| crystal | symmetry | system | functional | remark | result |
|---|---|---|---|---|---|
| monoclinic Ca11Al14O32 | C2, #5 | nitrogen-on-oxygen substitution | ML-HSE06 | further charges may be stable | transition level ε(0/1-) measured from the VBM 2.42 eV |
| orthorhombic CdBeSe2 | Pna21, #33 | lithium-on-cadmium substitution | ML-r2SCAN with HSE06 band edges | further charges may be stable | transition level ε(0/1-) measured from the VBM 0.27 eV |
| R-3m CaGa2As2(20-25) on P212121 GeF2(101) | - | - | ML-r2SCAN+rVV10 | this method failed a lab check | work of separation per unit area 0.70 J/m² |
| melt-quenched amorphous SiO2-La2O3-Al2O3 (19.1 mol% La2O3 and 8.3 mol% Al2O3, balance SiO2) | - | - | ML-r2SCAN | a learned potential made the glass | per-atom formation energy -3.21 eV atom⁻¹ |